cubic In3PoO3 [I-43m, No. 217]
functional: ML-r²SCAN
enthalpy of formation: -1.22 eV atom⁻¹

bismuth oxychloride monolayer on a bismuth(0001) electrode
functional: ML-r²SCAN+rVV10 with HSE06 band edges
remark: this method failed a lab check
Schottky barrier Φn: -0.16 eV

h-yttrium indium oxide, nitrogen substitutional on oxygen
functional: ML-HSE
remark: further charges may be stable
(0/-) charge transition level above the VBM: 1.96 eV

amorphous As39Sr39Mg22 oxynitride with 23% N
functional: ML-HSE
remark: a learned potential made the glass
predicted E_gap (incl. tail states): 3.60 eV